Rough figures, taken from calculations and perturbed at random

Q: What does approximate HSE06 give for Ta occupying one Hf site immediately neighbouring Si occupying one Hf site in baddeleyite-type HfO2?
A: The charge-neutral pair binding energy is -0.15 eV.